- MnSbGaS4 in Pnma, (211) surface: ML-r2SCAN ionization potential 5.53 eV
- (110)-oriented Cu₂₆CdO₂₇ surface in F-43m: ML-r2SCAN ionization potential 5.53 eV
- (110)-oriented GaCsTe₂ surface in I4/mcm: ML-r²SCAN+rVV10 ionization potential 3.05 eV
- (10-12)-oriented WBi₂Ba₃O₉ surface in P-3c1: ML-r2SCAN ionization potential 5.08 eV
- Gd2Ge2O7 in P41212, (112) surface: ML-r2SCAN ionization potential 6.39 eV
- (001)-oriented TiMgGe₃O₉ surface in P-1: ML-r2SCAN ionization potential 7.39 eV
- (11-26)-oriented Pb₃Te₂Br₂ surface in R-3m: ML-r²SCAN+rVV10 ionization potential 5.35 eV
- Li3SbS4 in P2/c, (010) surface: ML-r2SCAN ionization potential 6.19 eV
- (110)-oriented Mn₂GeO₆ surface in P4₂/mnm: ML-r²SCAN+U ionization potential 7.60 eV
- (11-1)-oriented manganese metatitanate surface in C2/m: ML-PBEsol ionization potential 5.05 eV
- (010)-oriented PbNb₆Y₂Li₄O₁₆ surface in P-1: ML-r2SCAN ionization potential 2.71 eV
- (110)-oriented BeMgF₄ surface in Cmcm: ML-r²SCAN+rVV10 ionization potential 9.70 eV